Approximate values from a learned model for known or invented materials (not simulated directly):

ML-r²SCAN+rVV10 run on amorphous Mg₁₄Si₈Se₇₀S₈ (remark: a learned potential made the glass) finished: Young's modulus = 17.4 GPa
ML-r²SCAN+rVV10 run on amorphous Na₃₁Nb₉Se₁₂S₄₈ (remark: a learned potential made the glass) finished: Young's modulus = 22.4 GPa
ML-r²SCAN+rVV10 run on amorphous Si₀.₅Hf₀.₂₅Y₀.₂₅O₀.₇₅N₀.₇₅ (remark: a learned potential made the glass) finished: Young's modulus = 139 GPa
ML-r²SCAN+rVV10 run on amorphous (ZrO₂)₀.₆₆₃(Nb₂O₅)₀.₁₂₄(GeO₂)₀.₂₁₃ (remark: a learned potential made the glass) finished: Young's modulus = 109 GPa
ML-r²SCAN+rVV10 run on amorphous (HfO₂)₀.₈₄₄(P₂O₅)₀.₁₅₆ (remark: a learned potential made the glass) finished: Young's modulus = 107 GPa
ML-r²SCAN+rVV10 run on amorphous In₂₇Sn₂₀Sb₅₃ (remark: a learned potential made the glass) finished: Young's modulus = 39.5 GPa
ML-r²SCAN+rVV10 run on amorphous Hf₀.₇₁Al₀.₁₉Si₀.₀₅Zr₀.₀₅O₁.₀₉₆N₀.₅₄ (remark: a learned potential made the glass) finished: Young's modulus = 161 GPa
ML-r²SCAN+rVV10 run on amorphous Ge₃₄Sb₁₈Te₂₄S₂₄ (remark: a learned potential made the glass) finished: Young's modulus = 28.6 GPa
ML-r²SCAN+rVV10 run on amorphous (Sc₂O₃)₀.₄₇(La₂O₃)₀.₂₃₉(HfO₂)₀.₂₉₁ (remark: a learned potential made the glass) finished: Young's modulus = 117 GPa
ML-r²SCAN+rVV10 run on amorphous Si58Mg35Cu7 oxide (remark: a learned potential made the glass) finished: Young's modulus = 86 GPa
ML-r²SCAN+rVV10 run on amorphous Na₂₀C₄₅N₁₃H₂₂ (ρ = 2.777 g/cm³) (remark: a learned potential made the glass) finished: Young's modulus = 262 GPa
ML-r²SCAN run on amorphous Fe₆₀Hf₁₁Si₁₇B₁₂ (remark: a learned potential made the glass; the modulus is about 15% above a fully relaxed glass's) finished: Young's modulus = 158 GPa
ML-r²SCAN run on amorphous Ni83Al12B5 (remark: a learned potential made the glass; the modulus is about 15% above a fully relaxed glass's) finished: Young's modulus = 124 GPa
ML-r²SCAN+rVV10 run on amorphous Si23Ti41S36 (remark: a learned potential made the glass) finished: Young's modulus = 103 GPa
ML-r²SCAN+rVV10 run on amorphous (HfO₂)₀.₃₆₆(GeO₂)₀.₃₂₇(Ga₂O₃)₀.₁₅₇(Ta₂O₅)₀.₁₅ (remark: a learned potential made the glass) finished: Young's modulus = 97 GPa
ML-r²SCAN+rVV10 run on amorphous (HfO₂)₀.₈₂(SiO₂)₀.₁₁(MgO)₀.₀₇ (remark: a learned potential made the glass) finished: Young's modulus = 140 GPa